# Machine-learning estimates for real and hypothetical materials

ML-DFT-r2SCAN run on Bi32Sb13Se35S20 glass (remark: a learned potential made the glass) finished: static dielectric constant ε0 = 28.8